According to ML-HSE, a (001)-oriented NbBa₂O₃N surface (space group Cmcm) (from the bulk band edges) has an ionization potential (IP) of 4.08 eV.
According to ML-r²SCAN+U+rVV10, a (100)-oriented TiPtCl₆ surface (space group I4₁22) (from the bulk band edges) has an ionization potential (IP) of 7.13 eV.
At the ML-HSE level, a (11-20)-oriented SnCuNd₃Se₇ surface (space group P6₃) (from the bulk band edges) (remark: 4f levels left out) shows an ionization potential (IP) of 4.83 eV.
At the ML-r²SCAN level, a (111)-oriented Fe₂NaSe₂ surface (space group Cmcm) (from the bulk band edges) shows an ionization potential (IP) of 4.16 eV.
At the ML-HSE level, a (010)-oriented Be₂VO₉As₂ surface (space group Cc) (from the bulk band edges) shows an ionization potential (IP) of 8.28 eV.
According to ML-r²SCAN+U, the (2-1-12) surface of SrMoPO6 (space group P312) (from the bulk band edges) has an ionization potential (IP) of 5.73 eV.
At the ML-r²SCAN level, a (001)-oriented Ag₂LaLi₇As₄ surface (space group Cmcm) (from the bulk band edges) shows an ionization potential (IP) of 3.24 eV.
According to ML-r²SCAN+U, a (110)-oriented TiCrF₇ surface (space group C222₁) (from the bulk band edges) has an ionization potential (IP) of 9.73 eV.
According to ML-HSE, a (110)-oriented NpGe₄S₁₂ surface (space group I4₁/a) (from the bulk band edges) has an ionization potential (IP) of 6.93 eV.
According to ML-HSE, a (01-13)-oriented Sr₅Sb₄O₁₅ surface (space group P-3m1) (from the bulk band edges) has an ionization potential (IP) of 6.55 eV.
According to ML-HSE, a (31-1)-oriented Sc₄N₂Se₃ surface (space group C2/m) (from the bulk band edges) has an ionization potential (IP) of 5.26 eV.
At the ML-r²SCAN+rVV10 level, a (211)-oriented ordered ZnSn₀.₅Ge₀.₅As₂ surface (space group I-4) (from the bulk band edges) shows an ionization potential (IP) of 4.94 eV.